Calculated results with some random noise added

| Compound | Space group | System | Method | Remark | Result |
|---|---|---|---|---|---|
| monoclinic ZrO2 | - | Ga-on-Zr substitution directly beside one Si atom in place of a host Zr atom | approximate HSE06 | - | binding energy with pair and constituents neutral 1.46 eV |
| alpha-quartz SiO2 | P3221 | nearest-neighbor pair of As substituting for Si and As substituting for Si | approximate HSE06 | - | pair binding energy (As_Si(+1) + As_Si(+1) → As_Si–As_Si(+2)) -1.47 eV |
| α-Al2O3 | - | gallium atom occupying an aluminum site next to a titanium atom occupying an aluminum site | approximate HSE06 | some electrons of Ga_Al(-2) may be the host's own | binding energy (attraction positive) for Ga_Al(-2) + Ti_Al(-1) → Ga_Al–Ti_Al(-3) -0.61 eV |
| monoclinic HfO2 | - | La on the Hf sublattice and N on the O sublattice side by side | approximate HSE06 | La_Hf–N_O(0) has rearranged away from the named sites; the host may rearrange around La_Hf–N_O(0) | reaction energy gain for La_Hf(-1) + N_O(+1) → La_Hf–N_O(0) 0.66 eV |
| wurtzite AlN | - | one H atom in an interstitial position immediately neighbouring Li at a site normally held by Al | approximate HSE06 | - | equilibrium binding energy at the conduction band's bottom -1.16 eV |
| Hf0.5Zr0.5O2 in hafnia's polar orthorhombic form, with Hf and Zr in alternate (001) planes | - | 1NN complex of the La_Zr substitutional defect with Ta on the Hf sublattice | approximate HSE06 | - | binding energy (positive if they attract) (between neutral defects) 4.91 eV |
| InGaZnO4 | P2/m | Al replacing a Zn atom paired with F in place of one O atom, an ordered alloy | approximate HSE06 | - | reaction energy gain for Al_Zn(+1) + F_O(+1) → Al_Zn–F_O(+2) -0.21 eV |
| SiGe, ordered as zinc blende (the real alloy is random) | - | nearest-neighbor pair of B on the Si site and As at a Si site | approximate HSE06 | As_Si–B_Si(0) can rearrange into a lower defect; B_Si(-1) can rearrange into a lower defect | association energy for As_Si(+1) + B_Si(-1) → As_Si–B_Si(0) 0.74 eV |